| Formula | Symmetry | Functional | Predicted band gap Eg [eV] |
|---|---|---|---|
| LaBS3 | P42/nmc | ML-DD-r²SCANH with spin-orbit coupling | 3.00 |
| Ba2VN3 | Cmce | ML-HSE | 2.42 |
| Ca2PdNbO6 | P21/m | ML-HSE | 1.38 |
| Cs3Pb2P7O21 | P-1 | ML-HSE | 6.20 |
| Ca5Cd4O8(OH)F | P-3m1 | ML-HSE06+D3 | 3.06 |
| Ag2GeS3 | Imm2 | ML-G0W0 with spin-orbit coupling | 0.74 |
| Mg2O(CN2) | R32 | ML-HSE | 5.25 |
| TlH14C11N3Cl6 | P-1 | ML-HSE | 2.79 |
| Sr2Y2CaSn3O12 | P1 | ML-HSE | 4.86 |
| Y2Zr4C3N3 | Fmm2 | ML-HSE | 0.00 |
| ZnFeSi2O6 | C2/c | ML-HSE | 3.00 |
| Ra4Zn3F14 | P-62m | ML-GW (G0W0@r²SCAN) | 8.93 |
| lanthanum calcium oxyborate | Cm | ML-HSE | 6.12 |
| Bi4SiTe8 | P6222 | ML-HSE | 0.74 |
| La2Cu2O5 | Pbam | ML-HSE | 2.92 |
| Al8V7O24(MnO3)F | P1 | ML-HSE | 2.05 |
| Sr2CaMoO6 | C2/m | ML-HSE | 3.65 |
| CoTe7S8O32 | C2/m | ML-HSEsol | 2.84 |
| Cs2BeCl4 | Pnma | ML-DD-r²SCANH with spin-orbit coupling | 9.33 |
| Cs(Al2O3)(AlO3) | P1 | ML-HSE | 5.58 |
| MgGa6As3P5 | R3m | ML-DD-RSH-CAM with spin-orbit coupling | 1.30 |
| Rh2VSe4 | Pmmm | ML-HSE | 0.00 |
| TiCeF8 | P-1 | ML-GW (G0W0@r²SCAN) | 6.45 |
| Yb2VSi8 | Imm2 | ML-HSE | 0.00 |